ZrPd8Ag2 (space group C2/m) by ML-DFT (r2SCAN) => free-carrier plasma frequency 3.38 eV
CaIn4 (space group Imma, #74) by ML-DFT (r2SCAN) => free-carrier plasma frequency 5.38 eV